# Learned estimates of DFT results (not first-principles results)

With ML-HSE06+SOC, we obtain for the ZnxCd1−xSe (x = 0.1875)–Hg0.625Cd0.375S0.8125Te0.1875 heterointerface, strained to ZnTe (001) (remark: this method failed a lab check) an electron barrier from the first layer into the second of -0.64 eV.
Calculations on the In0.375Al0.625P0.9375Sb0.0625–AlxGa1−xAs (x = 0.6875) heterointerface, strained to GaAs0.875P0.125 (001) with ML-HSE06+SOC (remark: this method failed a lab check) yield an electron barrier from the first layer into the second of 0.21 eV.
With ML-r²SCAN+rVV10, we obtain for GeSb2Te4(0001) on top of Ag3Sn(100) (remark: this method failed a lab check) a work of separation of 0.59 J/m².
With ML-HSE06, we obtain for K on Ba's site in Ba3P2 [Ia-3] (remark: further charges may be stable) a transition level above valence band (0/-1) of 0.34 eV.
With ML-r²SCAN, we obtain for the (0001) Br6CNaRb surface [P-31m] a surface energy of 0.07 J/m².
Calculations on P-3m1 Sm2O2S(0001) on Pm-3n V3Sn(100) with ML-r²SCAN+rVV10 (remark: this method failed a lab check) yield a work of separation of 2.00 J/m².
Calculations on the Zn0.25Mg0.75S0.4375Te0.5625–CdS1−xTex (x = 0.625) heterointerface, strained to Zn0.5625Cd0.4375Te (001) with ML-HSE06+SOC (remark: this method failed a lab check) yield a hole barrier from the first layer into the second of -0.34 eV.
Calculations on glassy Si–Ta–O–N (18.9 at.% Si, 13.7 at.% Ta, 58.7 at.% O and 8.8 at.% N) with ML-r²SCAN (remark: a learned potential made the glass) yield a predicted gap with tail states of 2.93 eV.
With ML-r²SCAN, we obtain for the largely disordered NbTl/Al2O3 interface (remark: a learned potential made the glass; this method failed a lab check) an effective work function of 4.00 eV.
With ML-r²SCAN+rVV10, we obtain for C2/c Cu6Sn5(100) on Fd-3m Ge(100) (remark: this method failed a lab check) a work of separation of 1.67 J/m².
With ML-r²SCAN, we obtain for the (01-15) surface of Pa2OsCu3 [R-3m] a work function of 3.57 eV.
Calculations on the (11-20) Ba3La6N4O9Y5 surface [P3m1] with ML-r²SCAN yield a work function of 2.43 eV.
Calculations on a-SiO2/a-HfO2 (oxide layer: 50% Al + 50% Y) with ML-r²SCAN (remark: a learned potential made the glass; this method failed a lab check; the HfO2 is largely crystalline) yield a threshold shift of -0.171 V.
Calculations on SrCaLa2Nd2Te2O14 [P21/c] with ML-r²SCAN yield a formation energy of -2.83 eV per atom.
Calculations on RhTe2Y6 [Pnma] with ML-r²SCAN+rVV10 yield a shear modulus of 33.2 GPa.
With ML-r²SCAN, we obtain for Ga2Pt [Fm-3m] a phonon-limited resistivity at 300 K of 11.0 μΩ cm.